The numbers that follow are not calculations or measurements: all are machine-learned estimates of what the specified method would give. Some random noise has been added.

Turning to Ni occupying one Si site next to substitutional Mo on the Si site in silicon, the ML-estimated HSE06 neutral binding energy (referenced to the two isolated neutral defects, positive if pairing is favoured) amounts to 0.73 eV.
In the ML-estimated r2SCAN description of Rh(111) bonded to LaAlO3(10-14) (rhombohedral perovskite structure) with 9.9e14 atoms/cm² of Si in between (remark: not checked against measurements), the relaxed adhesion energy (work per area to split the interface, minimized over which surface keeps the impurity) is about 1.5 J/m2.
Within the ML-estimated r2SCAN approximation, the segregation energy (final minus initial energy as the dopant leaves the semiconductor interior for the best interface site) for a single Ti interstitial at the Ge(110) face beneath a layer of Hf5Si3 (remark: an idealized interface) takes the value -2.62 eV.
The neutral-state binding energy that ML-estimated HSE06 assigns to the nearest-neighbour configuration of substitutional F on the Si site and Be occupying one Ge site in SiGe (F-43m) is 1.93 eV.
If you need the binding energy (energy released when two neutral defects form a neutral pair) for In on the Si sublattice immediately neighbouring the Si monovacancy in SiGe, ML-estimated HSE06 gives 1.66 eV.
The work of separation after relaxation obtained with ML-estimated r2SCAN for a layer of Au(111) on a substrate of SrO-ended cubic perovskite-type SrTiO3(001) with an amount of S equivalent to 0.33 ML sandwiched between them (remark: not checked against measurements) is 0.5 J/m².
For interstitial vanadium at the interface of Ge(001) with an overlayer of PtGe2 (remark: an idealized interface), ML-estimated r2SCAN gives the segregation energy per atom (most stable interface position minus a position inside the semiconductor) as about -2.9 eV.
Density functional theory with ML-estimated HSE06 puts the pairwise binding energy for Bi substituting for Si with Ag on the Ge sublattice as its nearest neighbour in SiGe, ordered as zinc blende (the real alloy is random) (remark: all defects neutral) at 1.6 eV.
Evaluating the interstitial detachment energy (cost of moving the added interstitial far from the cluster, all species neutral) for the defect in Ge (Fd-3m) made by adding one vanadium atom in an interstitial position to a vacancy with one P on neighbouring lattice sites with ML-estimated HSE06 gives 3.87 eV.
For N on the Si sublattice at the boundary between Si(110) and a film of Rh2Si (Co2Si type) (remark: an idealized interface), the ML-estimated r2SCAN interfacial segregation energy is -1.9 eV.
In the case of SiGe, ordered as zinc blende (the real alloy is random) containing B substituting for Si and one Pt atom in place of a host Ge atom as nearest neighbours, the binding energy (separated minus paired, all defects neutral) from ML-estimated HSE06 is about -0.06 eV.
With the ML-estimated r2SCAN functional, the segregation energy (final minus initial energy as the dopant leaves the semiconductor interior for the best interface site) for interstitial H at the plane of contact between Er5Si3 (Mn5Si3 type) and Ge(111) (remark: an idealized interface) works out to -1.7 eV.
For the interfacial segregation energy for the Ag_i defect at the junction of Tl and SiGe(110) (remark: an idealized interface), the ML-estimated r2SCAN value is -2.01 eV.
For interstitial Na at the boundary between Ge(111) and a film of Zr2Rh (remark: an idealized interface), the interface segregation energy (referenced to the dopant inside the semiconductor, negative if the best interface site attracts it) at the ML-estimated r2SCAN level of theory is about -1.12 eV.
The entry for Co2Si-type Ni2Si(210) coated with W(110), with 5.6 atoms of F per square nanometre at the boundary (remark: this method has passed no lab check, and failed one on pairs that react) records the ML-estimated r2SCAN+rVV10 relaxed separation work as 1.9 J/m2.
At the ML-estimated r2SCAN level, the interfacial dopant segregation energy for interstitial Ru at an interface site in the HfGe2/Si(001) stack (remark: an idealized interface) is -2.0 eV.
